Estimates, from a fitted model

For each compound: ML-estimated lattice constant a [Å]; ML-estimated formation energy [eV atom⁻¹]; ML-estimated thermal conductivity λ [W/(cm K)]
Nd2Ga0.2Al0.8Ge2 (P4/mbm) = 8.20, -0.8, 0.088
Sr2PrTaO6 (Fm-3m) = 6.48, -3.4, 0.0183
K0.5Tl0.5Au2Se2 (I4/mmm) = 5.952, -0.31, 0.0451
DyHS (F-43m) = 4.324, -1.7, 0.0436
Ba3V6In2H6O18 (R-3) = 5.547, -2.2, 0.0228
Pb0.4Sn0.4In0.2Te0.2La0.8 (Fm-3m) = 7.35, -1.0, 0.062
LaNi4.5Mn0.5 (P6/mmm) = 5.274, -0.26, 0.212
ScPd2 (P-62m) = 6.67, -0.9, 0.310
Er3Ni29Si4B10 (P4/nmm) = 10.14, -0.47, 0.133
SrFe3La4O12 (Im-3) = 5.880, -3.0, 0.0360
Ca3Fe2H12O12 (Ia-3d) = 8.68, -1.7, 0.0281
Sb2(SeO4)3 (R-3) = 8.10, -1.1, 0.0379
CdH2 (R-3m) = 4.810, 0.17, 0.0353
DyPRh3 (Pm-3m) = 4.673, -1.0, 0.121
Ba2GdCu2NbO8 (P4/mmm) = 4.024, -2.7, 0.0240
Fe0.2Ru0.8 (Im-3m) = 3.334, 0.05, 0.52